Within ML-r2SCAN with hybrid band edges, amorphous Zr0.8Be0.2O1.8 on monolayer WSe2 (remark: a learned potential made the glass; this method failed a lab check) is found to have a conduction band offset (CBO, the insulator minus the semiconductor) of 1.24 eV. A substitutional La impurity at the Ba site (La_Ba) in AlInBa₂O₅ (Imma) (Δμ at the growth limit of lowest defect ΔH_f) was studied in ML-r2SCAN with HSE06 band edges (remark: further charges may be stable), where its ΔH_f (E_F = E_VBM + E_g/2) equals -0.36 eV. Within ML-r2SCAN+rVV10, orthorhombic Ba₃P₄ (010)/trigonal CaMg₂Sb₂ (0001) (remark: this method failed a lab check) is found to have a separation work of 0.71 J/m². A dilute solid solution of platinum in bismuth (Bi) (P6₃/mmc) was studied in ML-r²SCAN, where its solution energy relative to the elemental solute equals 0.59 eV. Within ML-r2SCAN+rVV10, Fm-3m Ag(100) on P63/mmc Hf3Al3C5(0001) (remark: this method failed a lab check) is found to have a separation work of 2.38 J/m². The Zr–Mo antisite pair in Rh₃MoZn₃ZrHf₄ (I4mm) (charge: 0) was studied in ML-r²SCAN, where its energy cost of swapping two nearby atoms equals 0.33 eV. Within ML-HSE06, KCuHfSe3 (Cmcm) is found to have an estimated bandgap of 1.18 eV. a-As₃₁Hf₁₆Sb₁₉Te₃₄ was studied in ML-r²SCAN (remark: a learned potential made the glass), where its static dielectric constant ε_0 equals 28.4. Cd₄CaO₅ (I4/m) was studied in ML-r²SCAN, where its hole effective mass equals 1.24 m0. Within ML-r²SCAN, WLiO₃ (P-1) is found to have a compression modulus of 97 GPa. a Cu₃Rh₅Mo(0001) slab (R-3m) was studied in ML-RPBE, where its E_ad of H using RPBE equals -0.36 eV. Within ML-r²SCAN, C₁₈H₁₈ClNO (P-1) is found to have an average linear thermal expansion coefficient at 300 K of 22.9 ppm/K. Within ML-r²SCAN, Rh₂PdAgNi₇Zn₉ (P4/mmm) is found to have a heat of formation of -0.28 eV per atom. Na2LiCsI4 (Cmcm) was studied in ML-r2SCAN+rVV10, where its hole effective mass equals 2.15 m0. Fd-3m SrPd2(111) on P63/mmc Pt2B(0001) was studied in ML-r2SCAN+rVV10 (remark: this method failed a lab check), where its separation work equals 2.77 J/m². SnCu6P4 (P-6m2) was studied in ML-r²SCAN, where its estimated bandgap equals 0.00 eV. Ti₂HfSr₄Na₄Si₂O₁₆ (P2₁/c) was studied in ML-G0W0 with spin-orbit coupling, where its estimated bandgap equals 5.45 eV. Within ML-r2SCAN+U, WAg2F8 (Cm) is found to have an estimated bandgap of 2.04 eV. Within ML-r²SCAN, the (11-20) surface of La6Al3ZnGe2Rh3 (P3m1) is found to have an electron work function of 3.06 eV. The (101) surface of NbV2Sb (P42/mmc) was studied in ML-r2SCAN+rVV10, where its electron work function equals 4.10 eV. CrDyGeO₅ (C2/c) was studied in ML-r²SCAN, where its hole effective mass equals 4.5 m0. Within an ML model of a dielectric-dependent hybrid+SOC, the AgNbO₃/AgSbO₃ heterojunction (substrate: LSAT(001)) (remark: this method failed a lab check) is found to have a conduction band offset (second layer relative to the first layer) of -1.30 eV. InAs/In0.625Al0.375Sb on GaSb(001) was studied in ML-HSE06+SOC (remark: this method failed a lab check), where its conduction band offset (second layer relative to the first layer) equals 1.20 eV. Within ML-r2SCAN+rVV10, the (01-12) surface plane of zinc (Zn) (R-3m) is found to have an electron work function of 4.29 eV.